ML estimates (not simulated directly):

We ran ML-r²SCAN+U+rVV10 on PbMnCs2I6 in R3 and found that its energy offset ΔE to the next same-spin valence band is 0.098 eV.

When Cs3Cr2Cl9 in R-3c is calculated with ML-r²SCAN+U+rVV10, the energy offset ΔE to the next same-spin valence band is 0.000 eV.

We ran ML-r²SCAN+U on Ca6Mn8Cd2O21 in P63mc and found that its energy offset ΔE to the next same-spin valence band is 0.000 eV.

We ran ML-r2SCAN on SrPu2Sc12Al2O28 in P1 and found that its energy offset ΔE to the next same-spin valence band is 0.101 eV.

When MgCoTeO6 in P312 is calculated with ML-r²SCAN+U, the energy offset ΔE to the next same-spin valence band is 0.087 eV.

When KUH2Cl8 in P-1 is calculated with ML-r²SCAN+rVV10, the energy offset ΔE to the next same-spin valence band is 0.924 eV.

We ran ML-r²SCAN+U on V3O4 in C2/c and found that its energy offset ΔE to the next same-spin valence band is 0.019 eV.

We ran ML-r²SCAN+U on K3SrFe4O8 in P21 and found that its energy offset ΔE to the next same-spin valence band is 0.003 eV.

When Na6MnF8 in Fm-3m is calculated with ML-r²SCAN+U, the energy offset ΔE to the next same-spin valence band is 0.011 eV.

We ran ML-r²SCAN+U+rVV10 on CsBaCe2CoBr11 in P3_2 and found that its energy offset ΔE to the next same-spin valence band is 0.033 eV.

We ran ML-r²SCAN+U on Mg6NiO8 in Fm-3m and found that its energy offset ΔE to the next same-spin valence band is 0.001 eV.

We ran ML-r²SCAN+U on Ca2MgMn2AgF12 in P2221 and found that its energy offset ΔE to the next same-spin valence band is 0.003 eV.